Machine-learning estimates, not calculations

crystal & symmetry & system & functional & remark & result \\
\hline
monoclinic gallium sesquioxide & - & Mn$_{i}$-Cl$_{O}$ pair & surrogate HSE06 & - & association energy (positive means attraction) for Cl$_{O}^{+}$ + Mn$_{i}^{2+}$ ⇌ (Cl$_{O}$–Mn$_{i}$)$^{3+}$ -1.03 eV \\
anatase TiO2 & I41/amd & B on Ti's site next to interstitial H & ML-estimated HSE06 & - & association energy (positive means attraction) for B$_{Ti}^{0}$ + H$_{i}^{+}$ ⇌ (B$_{Ti}$–H$_{i}$)$^{+}$ 0.57 eV \\
alpha-gallium mononitride & - & Cu$_{Ga}$-Be$_{Ga}$ pair & ML-predicted HSE06 & - & association energy (positive means attraction) for Be$_{Ga}^{-}$ + Cu$_{Ga}^{0}$ ⇌ (Be$_{Ga}$–Cu$_{Ga}$)$^{-}$ 0.24 eV \\
BAs & F-43m & Re migration by the interstitial mechanism, zinc-blende, charge 0 & estimated r2SCAN & - & migration barrier 2.07 eV \\
low quartz (silicon(IV) oxide) & - & Vac$_{Si}$-Be$_{Si}$ pair & surrogate HSE06 & shallow levels aren't counted & transition level (4-/6-) below E$_c$ 1.51 eV \\
rhombohedral perovskite lanthanum aluminium oxide & - & In$_{La}$-F$_{O}$ pair & ML-predicted HSE06 & shallow levels aren't counted & transition level (+/-) above E$_v$ 5.25 eV \\
monoclinic zirconium(IV) oxide & - & Cl$_{O}$-C$_{Zr}$ pair & surrogate HSE06 & shallow levels aren't counted & transition level (+/-) above E$_v$ 4.05 eV \\
α-quartz germanium(IV) oxide & P3$_1$21, #152 & C$_{i}$-As$_{O}$ pair & surrogate HSE06 & shallow levels aren't counted & transition level (4+/3+) above E$_v$ 0.21 eV \\
tetragonal strontium titanium trioxide & - & Vac$_{O}$-mediated As$_{O}$ diffusion, q=+1 & ML-predicted r2SCAN & - & migration barrier 1.4 eV \\
SnO & P4/nmm & Br migration by the interstitial mechanism, tetragonal, charge -1 & estimated r2SCAN & - & migration barrier 0.23 eV \\
HfO2 & Pca21 & Zr on Hf's site next to interstitial Cu & ML-predicted HSE06 & - & association energy (positive means attraction) for Zr$_{Hf}^{0}$ + Cu$_{i}^{2+}$ ⇌ (Zr$_{Hf}$–Cu$_{i}$)$^{2+}$ 0.03 eV \\
zinc-blende gallium monophosphide & F-43m, #216 & O$_{P}$-Na$_{Ga}$ pair & surrogate HSE06 & - & association energy (positive means attraction) for Na$_{Ga}^{-}$ + O$_{P}^{+}$ ⇌ (Na$_{Ga}$–O$_{P}$)$^{0}$ 1.91 eV \\
tetragonal rutile tin(IV) oxide & - & O$_{i}$-Si$_{Sn}$ pair & estimated HSE06 & - & association energy (positive means attraction) for p-type limit, E$_F$ = E$_v$ 0.7 eV \\
MgO & Fm-3m & Ti on Mg's site next to interstitial Mn & ML-estimated HSE06 & - & association energy (positive means attraction) for Ti$_{Mg}^{0}$ + Mn$_{i}^{-}$ ⇌ (Ti$_{Mg}$–Mn$_{i}$)$^{-}$ 0.76 eV \\
diamond (carbon) & - & N$_{i}$-Cl$_{C}$ pair & ML-estimated HSE06 & - & association energy (positive means attraction) for Cl$_{C}^{0}$ + N$_{i}^{-}$ ⇌ (Cl$_{C}$–N$_{i}$)$^{-}$ 3.26 eV \\
Si & Fd-3m & Fe migration by the vacancy mechanism, diamond-cubic, on Si's site, paired with a vacancy of Si, charge +3 & ML-predicted HSE06 & - & migration barrier 1.69 eV \\
B4 zinc monoxide & - & Zn$_{i}$-Li$_{Zn}$ pair & estimated HSE06 & - & association energy (positive means attraction) for Li$_{Zn}^{-}$ + Zn$_{i}^{2+}$ ⇌ (Li$_{Zn}$–Zn$_{i}$)$^{+}$ 2.31 eV \\
bixbyite diindium trioxide & - & Vac$_{In}$-Ca$_{In}$ pair & ML-estimated HSE06 & - & association energy (positive means attraction) for neutral defects 1.42 eV \\
ZnSe & F-43m & Br migration by the interstitial mechanism, zinc-blende, charge -1 & estimated r2SCAN & - & migration barrier 0.87 eV \\
cubic gallium(III) antimonide & - & Sc$_{Ga}$-Fe$_{Ga}$ pair & ML-HSE06 & shallow levels aren't counted & acceptor level (0/-) above E$_v$ 0.02 eV \\
SiC & P63mc & As migration by the interstitial mechanism, 4H, charge +2 & ML-estimated r2SCAN & - & migration barrier 2.48 eV \\
2H-MoS2 & P63/mmc & Al on Mo's site next to Se on S's site & surrogate HSE06 & - & association energy (positive means attraction) for n-type limit, E$_F$ = E$_c$ -0.03 eV \\
ordered Hf$_{0.5}$Zr$_{0.5}$O$_2$ & Pc, #7 & Ta$_{Zr}$-C$_{Hf}$ pair, long-range-ordered alloy & estimated HSE06 & - & association energy (positive means attraction) for C$_{Hf}^{4-}$ + Ta$_{Zr}^{-}$ ⇌ (C$_{Hf}$–Ta$_{Zr}$)$^{5-}$ 0.8 eV \\
zinc-blende cadmium(II) telluride & F-43m, #216 & Vac$_{Te}$-Si$_{Te}$ pair & ML-HSE06 & - & association energy (positive means attraction) for Si$_{Te}^{2-}$ + Vac$_{Te}^{2+}$ ⇌ (Si$_{Te}$–Vac$_{Te}$)$^{0}$ 1.08 eV \\
zinc-blende SiGe & F-43m & C on Si's site next to Ga on Ge's site, an ordered alloy & ML-predicted HSE06 & - & association energy (positive means attraction) for C$_{Si}^{0}$ + Ga$_{Ge}^{-}$ ⇌ (C$_{Si}$–Ga$_{Ge}$)$^{-}$ 0.24 eV \\
YOF & R-3m & S migration by the interstitial mechanism, rhombohedral, charge 0 & surrogate r2SCAN & - & migration barrier 1.06 eV \\
beta-Si3N4 & P63/m & Re on Si's site next to interstitial Mn & ML-estimated HSE06 & shallow levels aren't counted & double donor level (2+/+) above E$_v$ 1.76 eV \\
InGaZnO$_4$ (indium gallium zinc oxide) & P2/m, #10 & B$_{In}$-Al$_{In}$ pair, long-range-ordered alloy & ML-predicted HSE06 & shallow levels aren't counted & double donor level (2+/+) above E$_v$ 0.11 eV \\
c-boron nitride & - & S$_{N}$-F$_{N}$ pair & ML-predicted HSE06 & shallow levels aren't counted & triple donor level (3+/2+) below E$_c$ 3.3 eV \\
diamond-cubic Ge & Fd-3m & Au on Ge's site next to B on Ge's site & ML-predicted HSE06 & - & association energy (positive means attraction) for Au$_{Ge}^{0}$ + B$_{Ge}^{-}$ ⇌ (Au$_{Ge}$–B$_{Ge}$)$^{-}$ -0.11 eV \\
alpha-Al2O3 & R-3c & interstitial Co next to interstitial Cu & ML-predicted HSE06 & - & association energy (positive means attraction) for Co$_{i}^{-}$ + Cu$_{i}^{+}$ ⇌ (Co$_{i}$–Cu$_{i}$)$^{0}$ 1.58 eV \\
ZB gallium monoarsenide & - & Re$_{Ga}$-Hf$_{Ga}$ pair & estimated HSE06 & shallow levels aren't counted & double donor level (2+/+) above E$_v$ 0.34 eV \\